Formula, Method, Remark, Electron barrier [eV]
P63mc MoN(10-11) on F-43m ZnS(100), ML-r2SCAN+rVV10 with HSE06 band edges, this method failed a lab check, 1.37
WSi2(110) [I4/mmm]/KSmS2(10-14) [R-3m], ML-r2SCAN+rVV10 with HSE06 band edges, this method failed a lab check; 4f levels left out, 0.89
"NbTe4(100) [P4/mcc]/AlN(10-10) [P63mc], fit 2", ML-r2SCAN+rVV10 with HSE06 band edges, this method failed a lab check, 3.58
TiAlN2(001) [P4/mmm] [rock salt (100)]/Mg2Sn(110) [Fm-3m], ML-r2SCAN+rVV10 with HSE06 band edges, this method failed a lab check, 0.07
P63/mmc Nb4AlC3(0001) on Fm-3m PbSe(100), ML-r2SCAN+rVV10 with HSE06 band edges, this method failed a lab check, -0.07
HoMg(110) [Pm-3m]/Pr2O2Te(102) [I4/mmm], ML-r2SCAN+rVV10 with HSE06 band edges, this method failed a lab check; 4f levels left out, 0.48
HfN(100) [Fm-3m]/Ag2BaGeS4(001) [I-42m], ML-r2SCAN+rVV10 with HSE06 band edges, this method failed a lab check, 0.28
TmAu(110) [Pm-3m]/ZnSe(110) [F-43m], ML-r2SCAN+rVV10 with HSE06 band edges, this method failed a lab check; 4f levels left out, 0.54
Rh(110) [Fm-3m]/NdCuS2(001) [P21/c], ML-r2SCAN+rVV10 with HSE06 band edges, this method failed a lab check; 4f levels left out, 1.07
Ni3S2(01-12) [R32]/CaMg2N2(0001) [P-3m1], ML-r2SCAN+rVV10 with HSE06 band edges, this method failed a lab check, 2.22
WSi2(001) [I4/mmm]/Ge(100) [Fd-3m], ML-r2SCAN+rVV10 with HSE06 band edges, this method failed a lab check, 0.70
P42/mnm IrO2(100) on P21/c TaON(100), ML-r2SCAN+rVV10 with HSE06 band edges, this method failed a lab check, 1.28
I4/mcm Ta2Ni(211) on Pnnm PtO2(010), ML-r2SCAN+rVV10 with HSE06 band edges, this method failed a lab check, 0.81
I4/mmm MoSi2(110) on Fm-3m SrO(100), ML-r2SCAN+rVV10 with HSE06 band edges, this method failed a lab check, 1.80
"CuAu(001) [P4/mmm]/PbZrO3(011) [Pbam], fit 2", ML-r2SCAN+rVV10 with HSE06 band edges, this method failed a lab check, 0.95
Mg(10-11) [P63/mmc]/HfGeO4(001) [I41/a], ML-r2SCAN+rVV10 with HSE06 band edges, this method failed a lab check, 1.18
YSi(111) [Cmcm]/NbBO4(110) [I41/amd], ML-r2SCAN+rVV10 with HSE06 band edges, this method failed a lab check, 0.46
Cmcm YGe(010) on C2/m As2Te3(001), ML-r2SCAN+rVV10 with HSE06 band edges, this method failed a lab check, 0.14
"LaGa2(10-12) [P6/mmm]/B6P(10-11) [R-3m], fit 3", ML-r2SCAN+rVV10 with HSE06 band edges, this method failed a lab check, 1.35
Mo2B(101) [I4/mcm]/Ta2O5(100) [C2/c], ML-r2SCAN+rVV10 with HSE06 band edges, this method failed a lab check, 0.75
NbB2(10-11) [P6/mmm]/HfZrO4(001) [P-1] [baddeleyite (001)], ML-r2SCAN+rVV10 with HSE06 band edges, this method failed a lab check, 1.44
"CrSb(10-10) [P63/mmc]/RuSi(100) [P213], fit 2", ML-r2SCAN+rVV10 with HSE06 band edges, this method failed a lab check, 0.45
Fm-3m CoSi2(111) on Pbcm PbO(100), ML-r2SCAN+rVV10 with HSE06 band edges, this method failed a lab check, 1.90
Ni(100) [Fm-3m]/AlInN2(100) [Pmc21] [wurtzite (11-20)], ML-r2SCAN+rVV10 with HSE06 band edges, this method failed a lab check, 0.71
R-3 Mo3Te4(10-11) on P21/c CaTiSiO5(100), ML-r2SCAN+rVV10 with HSE06 band edges, this method failed a lab check, 1.10
ScPt3(110) [Pm-3m]/BN(0001) [P63/mmc], ML-r2SCAN+rVV10 with HSE06 band edges, this method failed a lab check, 2.43
CoSi(110) [P213]/GaN(110) [F-43m], ML-r2SCAN+rVV10 with HSE06 band edges, this method failed a lab check, 0.71
Ti(10-10) [P63/mmc]/La4Ti3O12(10-14) [R-3], ML-r2SCAN+rVV10 with HSE06 band edges, this method failed a lab check, 0.51
I4/mmm ZrAl3(101) on F-43m InAs(110), ML-r2SCAN+rVV10 with HSE06 band edges, this method failed a lab check, -0.39
MoTe2(001) [P21/m]/Ba2BiSbO6(10-11) [R-3], ML-r2SCAN+rVV10 with HSE06 band edges, this method failed a lab check, 2.39
ScAl3(100) [Pm-3m]/Sc2S3(001) [Fddd], ML-r2SCAN+rVV10 with HSE06 band edges, this method failed a lab check, 0.17
TiIr3(110) [Pm-3m]/MoS2(0001) [R3m], ML-r2SCAN+rVV10 with HSE06 band edges, this method failed a lab check, 0.56